Task: estimate the ML-r2SCAN result for HfInP₄Ru₃ (P2₁/c, No. 14).
Answer: ΘD 391 K